Estimated by a model fitted to DFT

When a TiGa3(001) [I4/mmm]/PdHg(101) [P4/mmm] stack is calculated with ML-estimated r²SCAN+rVV10, the work of separation per unit area is 2.5 J/m^2.

When I4/mmm WSi2(001) on I-4 Ni3P(110) is calculated with ML-estimated r²SCAN+rVV10, the work of separation per unit area is 3.3 J/m^2.

We ran ML-estimated r²SCAN+rVV10 on a Nb3Ge(100) [Pm-3n]/Ga3PO7(11-20) [R3m] stack (remark: this method failed a lab check: work of separation) and found that its work of separation per unit area is 3.1 J/m^2.

When a Ni3Si(100) [Pm-3m]/BeAl2O4(100) [Pnma] stack is calculated with ML-estimated r²SCAN+rVV10 (remark: this method failed a lab check: work of separation), the work of separation per unit area is 1.9 J/m^2.